Neither calculated nor measured, every value below is a machine-learned model's estimate of what the named method would find. Some random noise has been added.

The value we adopt for the surrogate r2SCAN+rVV10 relaxed work of adhesion of CoAl(110) deposited over an amount of B equivalent to 1/3 ML on Ta-terminated tungsten carbide-type TaN(10-11) (remark: this method has passed no lab check, and failed one on pairs that react) is 5.0 J/m².
Note on the Al(111)/MgB-terminated MgB2(10-14) interface with N at a dose of 9.7e14 cm^-2 (remark: this method has passed no lab check, and failed one on pairs that react): relaxed work of adhesion with surrogate r2SCAN+rVV10 is 2.5 J/m².
In the surrogate r2SCAN description of Rh(111) on Li3PO4(110) with B at 3.9 atoms per nm² trapped beneath the film (remark: not checked against measurements), the relaxed work of separation is 0.64 J/m².
As for the Au(111)/K-terminated KMgF3(001) boundary decorated with Cl at 10.6 atoms per nm² (remark: this method failed a lab check: a work of adhesion's change between two substrates), the relaxed work of separation with surrogate r2SCAN+rVV10 comes out at about 0.42 J/m².
Q: What is the surrogate r2SCAN relaxed separation energy per unit area for the TiN(001)/NiGe(111) junction incorporating H at a dose of 1.2e15 cm^-2 (remark: not checked against measurements)? A: 0.1 J/m².
We report the surrogate r2SCAN+rVV10 relaxed work of adhesion for the Mo(110)-on-TaN-terminated Ta2N(11-21) interface carrying B at a dose of 1.1e15 cm^-2 (remark: this method has passed no lab check, and failed one on pairs that react) as 4.83 J/m².
The predicted relaxed film-substrate work of separation for ScB2(10-11) covered first with 1.3e15 atoms/cm² of Zr and then with In(101) (remark: this method has passed no lab check, and failed one on pairs that react), using surrogate r2SCAN+rVV10, is about 2.49 J/m².
As for the Nb(110)/PtCoO2(01-12) junction incorporating 2.2e14 H atoms per square centimetre (remark: not checked against measurements), the interfacial work of separation (both surfaces relaxed, impurity retained by the one that binds it more strongly) with surrogate r2SCAN comes out at 3.4 J/m².
This section concerns the Al3Sc(111)/Zr-terminated ZrB2(0001) boundary decorated with N at an areal density of 4.4 nm^-2 (remark: this method has passed no lab check, and failed one on pairs that react), whose work of separation (relaxed, with the impurity staying on whichever surface gives the lower energy) in surrogate r2SCAN+rVV10 is 3.21 J/m².
The short answer is that the surrogate r2SCAN work of separation (relaxed separated slabs minus the joined interface, per unit area, with the impurity on its preferred side) for Zn(0001) on SrMoO4(001) with 11.5 atoms/nm² of O where the two meet (remark: not checked against measurements) is 0.00 J/m².
In the surrogate r2SCAN description of C54-type TiSi2(111) covered first with 13.4 atoms/nm² of O and then with Al(001) (remark: not checked against measurements), the interfacial work of separation is 0.02 J/m².
Here the work of adhesion (energy per area to part the interface into relaxed surfaces, leaving the impurity where the energy is lower) for a layer of La(111) on a substrate of B-terminated ZrB2(0001) with 6.4 atoms of P per square nanometre sandwiched between them (remark: this method has passed no lab check, and failed one on pairs that react) is given by surrogate r2SCAN+rVV10 as 2.7 J/m².
The interfacial work of separation that surrogate r2SCAN+rVV10 assigns to Cu(111)/Ti-terminated TiB2(0001) with O at a coverage of 0.38 ML between film and substrate (remark: this method has passed no lab check, and failed one on pairs that react) is about 1.70 J/m².
